Si–Sc–O–N glass (33 at.% Si, 3.3 at.% Sc, 49.8 at.% O and 14 at.% N) was studied in ML-HSE06 (remark: a learned potential made the glass), where its estimated band gap E<sub>g</sub> including band-tail states equals 4.56 eV.
Within ML-r2SCAN, amorphous Si80Al13Y7 oxynitride with 20% N (remark: a learned potential made the glass) is found to have an estimated band gap E<sub>g</sub> including band-tail states of 3.83 eV.
Within ML-r²SCAN+D3, GeAsTeSe glass (atomic ratio Ge:As:Te:Se = 7:11:59:23) (remark: a learned potential made the glass) is found to have an estimated bandgap energy with band tails omitted of 1.07 eV.
Within ML-r²SCAN+D3, GeAsSe glass (atomic ratio Ge:As:Se = 34:59:7) (remark: a learned potential made the glass) is found to have an estimated bandgap energy with band tails omitted of 1.27 eV.
Within ML-r2SCAN, Ge–Ta–O–N glass (16.1 at.% Ge, 15.5 at.% Ta, 63.7 at.% O and 4.8 at.% N) (remark: a learned potential made the glass) is found to have an estimated band gap E<sub>g</sub> including band-tail states of 3.31 eV.
Within ML-r²SCAN+D3, SiSbTeS glass (atomic ratio Si:Sb:Te:S = 5:10:45:40) (remark: a learned potential made the glass) is found to have an estimated bandgap energy with band tails omitted of 1.15 eV.
AsSe glass (atomic ratio As:Se = 16:84) was studied in ML-r²SCAN+D3 (remark: a learned potential made the glass), where its estimated bandgap energy with band tails omitted equals 1.61 eV.
AlGaTeSe glass (atomic ratio Al:Ga:Te:Se = 21:5:62:12) was studied in ML-r²SCAN+D3 (remark: a learned potential made the glass), where its estimated bandgap energy with band tails omitted equals 1.16 eV.